Neural-network predictions for possibly hypothetical materials (not simulated directly):

With ML-DFT (r2SCAN), we obtain for Br in Mo at 400 K a free energy of segregation to grain boundaries of -1.8 eV.

With ML-DFT (r2SCAN), we obtain for an Al3Rh gate on HfO2, with 4.5 O/nm² at the interface (remark: a learned potential made the glass; this method failed a lab check) an effective work function of 3.6 eV.

With ML-r²SCAN+U, we obtain for C8H8Br2O2 (P2_1/c) an estimated band gap of 3.3 eV.

With ML-r²SCAN+rVV10 with HSE06 band edges, we obtain for cubic BaS (100) deposited on orthorhombic Bi2TeO5 (100) a valence offset (film less substrate) of 0.9 eV.

Calculations on glassy GeAsSe (atomic ratio Ge:As:Se = 31:5:64) with ML-r²SCAN+rVV10 (remark: a learned potential made the glass) yield a formation energy of -0.2 eV/atom.

With ML-r²SCAN+rVV10 with HSE06 band edges, we obtain for a Mo_S center in Cu2MoS4 (I-42m) (in the growth limit that most favours this defect) (remark: further charges may be stable) a formation energy with Fermi level in mid gap of 6.2 eV.

Calculations on a Mg3TlCo3BO8(0 1 0) slab (P1) (from the bulk band edges) with ML-DFT (r2SCAN) yield an ionization energy of 4.6 eV.

With ML-DFT (r2SCAN), we obtain for Ra2MgF6 (I4/mmm) a shear modulus of 32 GPa.

Calculations on a hexagonal Hf2S (0001) contact to SiO2 (101) [P4_12_12] with ML-r²SCAN+rVV10 with HSE06 band edges (remark: this method failed a lab check) yield an electron barrier of 2.3 eV.

With ML-r²SCAN+rVV10 with HSE06 band edges, we obtain for a Te_Zn center in Sc3Zn5In5Bi2Te15 (C2) (in the growth limit that most favours this defect) (remark: further charges may be stable) a formation energy with Fermi level in mid gap of 1.4 eV.

With ML-DFT (r2SCAN), we obtain for SrSb4O9 (P2/c) an estimated band gap of 3.0 eV.

Calculations on the AgV2Te2O6F6 homobilayer with ML-r²SCAN+rVV10 (remark: this method failed a lab check) yield a work of separation of 0.59 J/m².

With ML-DFT (r2SCAN), we obtain for a Zr2Pd/InP (100) Schottky junction an interface energy of -0.9 J/m².

With ML-hybrid DFT (HSE06), we obtain for Na3ICl2 (Fdd2) an estimated band gap of 5.0 eV.

With ML-hybrid DFT (HSE06), we obtain for Fr3CsPb4Cl12 (Pnma) an estimated band gap of 3.6 eV.

With ML-DFT (r2SCAN), we obtain for ScPa2Cu2 (P4/mbm) a formation energy of 0.0 eV per atom.

Calculations on amorphous Al67Hf17La16 oxynitride with 22% N with ML-r²SCAN with HSE06's shift (remark: a learned potential made the glass; this method failed a lab check) yield an estimated Tauc gap of 4.6 eV.

With ML-hybrid DFT (HSE06), we obtain for Ba5HfSnN6 (P4_332) an estimated band gap of 2.3 eV.

With ML-DFT (r2SCAN), we obtain for a crystalline Hf3Ta gate on HfO2 (remark: a learned potential made the glass; this method failed a lab check) an effective work function of 3.6 eV.

With ML-r²SCAN+rVV10, we obtain for an ordered ZnTe0.75S0.25(2 1 -1) slab (Pm) (from the bulk band edges) an ionization energy of 5.4 eV.

With ML-r²SCAN+rVV10, we obtain for the La2As5 homobilayer (remark: this method failed a lab check) a work of separation of 0.37 J/m².

With ML-r²SCAN with HSE06's shift, we obtain for amorphous Ti40Ta40Nb20 oxide (remark: a learned potential made the glass; this method failed a lab check) an estimated Tauc gap of 4.2 eV.

Calculations on the SrSnO3–Ca0.5Pb0.5Zr0.5Hf0.5O3 heterointerface, strained to SrSn0.75Ti0.25O3 (001) with an ML model of a dielectric-dependent hybrid + spin-orbit coupling (remark: this method failed a lab check) yield an electron barrier from the first layer into the second of 1.8 eV.

Calculations on amorphous SiO2/HfO2 with a mixed-oxide dipole layer (50% Ba, 50% Na) with ML-DFT (r2SCAN) (remark: a learned potential made the glass; this method failed a lab check; the HfO2 is largely crystalline) yield a threshold shift of -1.50 V.